1. Pb3MnSb2O9 [C2/c]: ML-HSE06 hybrid DFT electronic permittivity 4.94
2. Au5Sn on InAs(001): ML-r2SCAN meta-GGA interface energy 0.30 J/m²
3. interface between Sb(0001) and zinc blende-type BN(110): ML-r2SCAN+rVV10 (remark: this method failed a lab check) work of separation 0.28 J/m²
4. Zn₃FeTaO₇ [I4mm]: ML-r2SCAN+U and HSE06 static dielectric constant 29.0
5. Ti₃₀VCrN₁₆ [Imm2]: ML-GGA-PBEsol formation energy -1.38 eV per atom
6. amorphous Ge43Sb6S18Se33: an ML model of a learned potential density 4.35 g/cm³
7. MnIn₂SnH₆ [R-3]: ML-HSE06 hybrid DFT estimated band gap 1.17 eV
8. SrYAgTe2Se [Cmcm]: ML-r2SCAN and r2SCAN+rVV10 electronic permittivity 7.81
9. CdGaSbTe [R3m]: ML-r2SCAN meta-GGA static dielectric constant 14.5
10. 4H SiC(11-20)/CuGaS₂(110) [I-42d]: ML-r2SCAN+rVV10 (remark: this method failed a lab check) work of separation 1.56 J/m²
11. GaHf₂O₄ [Pmn2₁]: ML-HSE06 hybrid DFT estimated band gap 0.00 eV
12. Fm-3m NaI(100) on I-42m Cu2HgGeS4(001): ML-r2SCAN+rVV10 (remark: this method failed a lab check) work of separation 0.38 J/m²
13. LaYTl₂As₄O₁₆ [P-1]: ML-r2SCAN, quasi-harmonic to first order mean linear thermal expansion at 300 K by r2SCAN 6.0 10⁻⁶/K
14. bilayer TaS4I: ML-r2SCAN+rVV10 (remark: this method failed a lab check) work of separation 0.254 J/m²
15. AlNb3(AsO4)6 [R3]: ML-r2SCAN meta-GGA formation energy -1.94 eV per atom
16. ZrAg/Ge(110): ML-r2SCAN with HSE06 band edges (remark: this method failed a lab check) electron barrier 0.55 eV